Machine-learning estimates, not calculations

* cubic Ta(100)/cubic TbMg(111) interface: ML-r2SCAN+rVV10 work of separation 2.63 J/m²
* P6/mmm YSi2(10-10) on P4/nmm LaCuOS(102): ML-r2SCAN+rVV10 (remark: this method failed a lab check: work of separation) work of separation 1.4 J/m²
* Ta(110) on Ta-ended Ta2B(001) (CuAl2 structure): ML-r2SCAN+rVV10 (remark: this method has passed no lab check, and failed one on pairs that react) work of separation 4.96 J/m²
* orthorhombic ZrSi(001)/monoclinic GdNbO$_4$(010) interface: ML-r2SCAN+rVV10 (remark: this method failed a lab check: work of separation) work of separation 1.44 J/m²
* rhombohedral MoS$_2$(0001)/hexagonal InGaO$_3$(0001) interface: ML-r2SCAN+rVV10 work of separation 0.29 J/m²
* cubic LuS(100)/tetragonal Sr$_3$Ti$_2$O$_7$(001) interface: ML-r2SCAN+rVV10 (remark: this method failed a lab check: work of separation) work of separation 2.07 J/m²
* trigonal CdAs$_2$O$_6$(10$\bar{1}$1)/cubic InSb(110) interface: ML-r2SCAN+rVV10 work of separation 0.69 J/m²
* hexagonal Be(0001)/orthorhombic YCuS$_2$(001) interface: ML-r2SCAN+rVV10 (remark: this method failed a lab check: work of separation) work of separation 0.64 J/m²
* Os(0001) on Sr-ended SrHfO3(010) (orthorhombic perovskite structure): ML-r2SCAN+rVV10 (remark: this method failed a lab check: a work of adhesion's change between two substrates) work of separation 0.93 J/m²
* tetragonal RuO$_2$(100)/W(111) (Im$\bar{3}$m) interface: ML-r2SCAN+rVV10 work of separation 4.29 J/m²
* P213 PdGa(100) on Pm-3m TlCl(110): ML-r2SCAN+rVV10 (remark: this method failed a lab check: work of separation) work of separation 0.64 J/m²
* Cmcm Nb2B3(111) on R-3m Bi(01-12): ML-r2SCAN+rVV10 work of separation 1.85 J/m²
* Cmmm BiTi8O7(010) on R-3m NaRhO2(0001): ML-r2SCAN+rVV10 (remark: this method failed a lab check: work of separation) work of separation 0.81 J/m²
* hexagonal MoTe$_2$(0001)/tetragonal ThSiO$_4$(100) interface: ML-r2SCAN+rVV10 work of separation 0.38 J/m²
* rhombohedral PdCoO$_2$(01$\bar{1}$5)/cubic LiH(100) interface: ML-r2SCAN+rVV10 (remark: this method failed a lab check: work of separation) work of separation 1.96 J/m²
* cubic Rh(110)/cubic Ca(100) interface: ML-r2SCAN+rVV10 work of separation 3.4 J/m²
* monoclinic Nb$_2$Se(001)/orthorhombic P(010) interface: ML-r2SCAN+rVV10 (remark: this method failed a lab check: work of separation) work of separation 0.81 J/m²
* P-3m1 Co2AlSi2(0001) on R-3m SmSI(0001): ML-r2SCAN+rVV10 (remark: this method failed a lab check: work of separation) work of separation 0.18 J/m²
* Pm-3m ThTe(110) on I-42d CuAlSe2(110): ML-r2SCAN+rVV10 (remark: this method failed a lab check: work of separation) work of separation 1.26 J/m²
* tetragonal HfH$_2$(112)/hexagonal YB$_2$(10$\bar{1}$0) interface: ML-r2SCAN+rVV10 work of separation 4.19 J/m²
* cubic HoTl(100)/tetragonal Na$_4$OI$_2$(001) interface: ML-r2SCAN+rVV10 (remark: this method failed a lab check: work of separation) work of separation 0.48 J/m²
* cubic ErAs(100)/cubic Fe$_3$O$_4$(110) interface: ML-r2SCAN+rVV10 work of separation 2.03 J/m²
* Pnma Nb2C(011) on Pmc21 AlInN2(100) [wurtzite (11-20)]: ML-r2SCAN+rVV10 (remark: this method failed a lab check: work of separation) work of separation 2.85 J/m²
* Fm-3m GeTe(100) on F-43m InSb(100): ML-r2SCAN+rVV10 work of separation 0.52 J/m²